Machine-learning estimates, not calculations

[ML-predicted HSE06] HfO2 [Pca21], Na substituting for Hf adjacent to Na at an interstitial site (remark: shallow levels aren't counted): charge transition level (+1/0) below the conduction band minimum = 5.33 eV